Machine-learning estimates, not calculations

At the ML-predicted r²SCAN+rVV10 level, orthorhombic Cu$_2$SnTe$_3$ (010) on top of α-Al (110) shows an ideal work of separation (W$_{sep}$) of 0.96 J/m^2.
According to ML-predicted r²SCAN+rVV10, hexagonal LaCu$_2$ (10$\bar{1}$1) on top of cubic KMgF$_3$ (100) (remark: this method failed a lab check: work of separation) has an ideal work of separation (W$_{sep}$) of 0.85 J/m^2.